Estimates, from a fitted model

LuIr3B2 | ML-estimated resistivity ρ | 148 μΩ cm
RhTl₃ZrBr₃Cl₇ (ML-estimated enthalpy of formation: -1.26 eV/atom)
Likewise, Dy5Pd2Br4 (Pbam) possesses an ML-estimated Debye temperature θ_D of 248 K.
tetragonal Fe₆Ga₆Tm (#139) features an ML-estimated a-axis length of 0.599 nm.
-- ML-estimated room-temperature thermal conductivity of Cs3Bi2I6Br3 is 0.103 W/(m K)
Summary
cubic MnSnNi₄ (#216)
ML-estimated enthalpy of formation: -0.24 eV atom⁻¹
NdZr6ScTi2O19 | ML-estimated band gap | 3.4 eV
Moreover, RuS1.85Se0.1 has an ML-estimated E_g of 1.51 electronvolts.
Right, the ML-estimated formation enthalpy of NaGaH₂CO₅ is -1.71 eV/atom.
In the case of ZnIr0.04Cr1.96Se4, the room-temperature ML-estimated band gap is 0.9 electron volts.
<!-- Fe₁.₇Mg₀.₃SiO₄ ML-estimated bulk modulus K: 146 GPa -->
OK so La0.25Eu0.75CoAsO has an ML-estimated Debye θ of 338 K.
LuHO₂, ML-estimated linear thermal expansion coefficient: 15.1 10⁻⁶/K (RT)
Er4RhGa has an ML-estimated Debye temperature of approximately 220 K.
The room-temperature ML-estimated band gap for Ge₀.₈Mo₀.₂Se₂ is approximately 1.37 eV.
The ML-estimated bulk modulus B exhibited by ScAgCl₄ is 13 GPa.